ML-r²SCAN with HSE06's shift predicts that Ti–La–O glass (24.6 at.% Ti, 10.5 at.% La and 64.9 at.% O) (remark: a learned potential made the glass; this method failed a lab check) has a refractive index at 633 nm of 2.264.